Output of a DFT surrogate for possibly hypothetical materials (not simulated directly)

When Ta$_{6}$ReO$_{12}$ (I2$_{1}$2$_{1}$2$_{1}$) is calculated with ML-DFT-r2SCAN, the size of the spin polarisation at Fermi level is 52.4 %.